Output of a DFT surrogate for real and hypothetical materials (not simulated directly):

[ML-DFT-r2SCAN] Al2VTe4 [Pmmn]: modulus of rigidity = 16.9 GPa